Values estimated by a neural network (not first-principles results)

1. potassium calcium aluminum telluride KCaAlTe3 (Cmcm), (110) slab: ML-DFT-r2SCAN ionization energy 4.5 eV
2. C4H4N6O7 (P-1), Vac_O: ML-DFT-HSE06 (remark: further charges may be stable) (+/0) charge transition level above the VBM 0.4 eV
3. Mn5Sn(PO4)6 (P1): ML-r2SCAN+rVV10 bulk modulus B0 121 GPa
4. amorphous hafnium titanium strontium oxide (Hf0.87Ti0.11Sr0.02O1.98): ML-r2SCAN+rVV10 (remark: a learned potential made the glass) Young's modulus 145 GPa
5. amorphous SiO2/HfO2 with a mixed-oxide dipole layer (75% Ra, 25% P): ML-DFT-r2SCAN (remark: a learned potential made the glass; this method failed a lab check; the HfO2 is largely crystalline) threshold voltage shift -1.10 V
6. SrTa(PO4)2 (C2/m), Sr diffusing interstitially, ion charge: 2, path: the easiest: ML-r2SCAN on a learned potential's paths diffusion energy barrier 1.6 eV
7. lanthanum scandium aluminum oxide La2ScAlO6 (P21/c), Fe_La: ML-DFT-HSE06 (remark: further charges may be stable) (0/-) charge transition level above the VBM 2.6 eV
8. Hg3Sb2P4 (C2/c), (11-1) surface: ML-r2SCAN+rVV10 specific surface energy 0.5 J/m^2
9. Pt-Au-Pb compound Pt3AuPb4 (P-3m1): ML-DFT-r2SCAN elastic shear modulus 25 GPa
10. TaCO4 (R-3m): ML-r2SCAN+rVV10 (remark: without LO-TO splitting) highest optical phonon frequency at Γ 1471 1/cm
11. Ca7Cd4SiHgTe14 (Cc): ML-r2SCAN+rVV10 hole effective mass 1.5 m0
12. NaNb2O4(PO4) (P212121), (001) surface: ML-r2SCAN+U specific surface energy 0.7 J/m^2
13. BaOs/a-HfSiO4 gate stack: ML-DFT-r2SCAN (remark: a learned potential made the glass) W_sep (unrelaxed) 2.0 J/m^2
14. Pm-3n Mo3Ge(110)/P-4m2 CdZnTe2(001) [zincblende (100)] interface: ML-r2SCAN+rVV10 with HSE06 band edges (remark: this method failed a lab check) n-SBH 0.8 eV
15. Cu3Au(111) coating on sodium chloride (110) (rock salt type): ML-r2SCAN+rVV10 with HSE06 band edges n-SBH 2.9 eV
16. copper palladium sulfide Cu3Pd13S7 (R3m), (10-11) slab: ML-RPBE specific surface energy 0.6 J/m^2